| formula | symmetry | case | functional | result |
|---|---|---|---|---|
| Ba3ZrO5 | P4/mmm | - | ML-r²SCAN | mean lattice thermal conductivity with one isotope of each element at 300 K by the Boltzmann equation in r2SCAN 1.60 W/(m K) |
| Mg3Be21Zn8Te28S4 | C2/c, no. 15 | - | ML-r²SCAN+rVV10 | mean lattice thermal conductivity with one isotope of each element at 300 K by the Boltzmann equation in r2SCAN 10.1 W/(m K) |
| Mg3ZnS4 | C2/m, no. 12 | - | ML-r²SCAN | mean lattice thermal conductivity with one isotope of each element at 300 K by the Boltzmann equation in r2SCAN 3.5 W/(m K) |
| chalcopyrite MgGeSb2 | - | at 300 K | ML-r²SCAN+rVV10 | isotopically pure lattice thermal conductivity 8.5 W/(m K) |
| Mg2In2SeS4 | P-3m1, no. 164 | at 300 K | ML-r²SCAN | isotopically pure lattice thermal conductivity 6.1 W/(m K) |
| Ba2MnAs2 | Ibam, no. 72 | at 300 K | ML-r²SCAN | isotopically pure lattice thermal conductivity 1.87 W/(m K) |
| Th(VO4)F | C2/m, no. 12 | at 300 K | ML-r²SCAN | isotopically pure lattice thermal conductivity 2.64 W/(m K) |
| Sr3CaLa2W2O12 | R-3m, no. 166 | - | ML-r²SCAN | mean lattice thermal conductivity with one isotope of each element at 300 K by the Boltzmann equation in r2SCAN 1.84 W/(m K) |
| Na3La3SnS8 | P31m, no. 157 | - | ML-r²SCAN+rVV10 | mean lattice thermal conductivity with one isotope of each element at 300 K by the Boltzmann equation in r2SCAN 1.44 W/(m K) |
| CsZn4N3 | P4/mmm | at 300 K | ML-r²SCAN | isotopically pure lattice thermal conductivity 3.3 W/(m K) |
| GaSiP | R3m, no. 160 | - | ML-r²SCAN | mean lattice thermal conductivity with one isotope of each element at 300 K by the Boltzmann equation in r2SCAN 64 W/(m K) |
| Pb(N3)Br | Pnma | at 300 K | ML-r²SCAN | isotopically pure lattice thermal conductivity 0.94 W/(m K) |